Properties predicted by machine learning:

| formula | symmetry | case | functional | remark | transition level above valence band (0/-1) [eV] |
|---|---|---|---|---|---|
| Zn2GaO2N | Cmc21 | Pd on O's site | ML-HSE06 hybrid DFT | further charges may be stable | 2.06 |
| orthorhombic Na2CsBS3 | Pmmn, #59 | Sr substituting for Cs (Sr_Cs) | ML-r²SCAN+rVV10 with HSE06 band edges | further charges may be stable | 3.43 |
| trigonal Mg5BaAs4 | P-3m1, #164 | Sn substituting for Mg (Sn_Mg) | ML-HSE06 hybrid DFT | further charges may be stable | 1.35 |
| tetragonal BeCdTe2 | I-42d, #122 | In substituting for Cd (In_Cd) | ML-HSE06 hybrid DFT | further charges may be stable | 1.96 |